Estimated by a model fitted to DFT

monoclinic ZrO2 (P21/c), Ba on Zr's site next to Si on Zr's site by ML-HSE06 → binding energy associated with Ba_Zr(-2) + Si_Zr(0) → Ba_Zr–Si_Zr(-2) 1.19 eV